A fitted model's guesses for possibly hypothetical materials (not calculations).

At the ML-r2SCAN with hybrid band edges level, HfGeO4 on GaN (remark: a learned potential made the glass; this method failed a lab check) shows an electron barrier of 1.60 eV. At the ML-DD-r2SCANH with spin-orbit coupling level, ordered K0.5Na0.5LiSn2Te3 (Cmcm) shows a predicted band gap of 0.78 eV. According to ML-r2SCAN+rVV10, the FeRh(110) (Pm-3m)/Sb2Te3(0001) (R-3m) interface (remark: this method failed a lab check) has a work of separation of 1.48 J/m². According to ML-r2SCAN+U+rVV10, CaMoF6(11-20) surface (R-3) has an ionization energy of 6.75 eV. At the ML-r2SCAN level, one lanthanum and one arsenic atom with their lattice sites swapped in LaSi6B8As7 (R3m) (charge: 0) shows an energy to exchange two nearby atoms of 5.69 eV. At the ML-HSE06 level, Ga2GeSe(110) surface (I-42d) (from the bulk band edges) shows an ionization energy of 5.24 eV. According to ML-HSE06+SOC, a Ga0.875In0.125N/Ga0.4375Al0.5625N heterostructure grown on Al0.0625Ga0.9375N(0001) (remark: this method failed a lab check) has a hole barrier from the first layer into the second of 0.53 eV. At the ML-HSE06 level, Mg on N's site in Mg3PN (Pm-3m) (remark: further charges may be stable) shows a transition level above valence band (+1/0) of 1.77 eV. According to ML-r2SCAN, Zr3Co9Sn2B3N5 (P1) has a bulk modulus of 201 GPa. According to an ML model of the study of a defect (r2SCAN, against HSE06's band edges), a H_i center in silicon dicarbodiimide (Si(CN2)2) (Pn-3m) (remark: further charges may be stable) has a defect's formation energy in mid-gap, under the growth that favours it of 1.91 eV. According to ML-HSE06, Y2MoO6(102) surface (I-42m) (from the bulk band edges) has an ionization energy of 7.80 eV. At the ML-r2SCAN+U and HSE06 level, Sr3Mg2Fe(CO3)6 (P-1) shows an electronic permittivity of 2.68. According to ML-r2SCAN, Hf9Ta11InMo12C28 (R3m) has a formation energy of -0.58 eV/atom. According to ML-HSE06, a S_Hf center in Hf2TiS6 (C2/m) (remark: further charges may be stable) has a transition level above valence band (+1/0) of 0.33 eV. At the ML-r2SCAN level, KLiTiSe3 (Pnma) shows a formation energy of -1.42 eV/atom. At the ML-HSE06+SOC level, a Cd0.625Mg0.375S0.5625Te0.4375/Mg0.25Cd0.75Se heterostructure grown on InAs(110) (remark: this method failed a lab check) shows an electron barrier from the first layer into the second of -0.32 eV.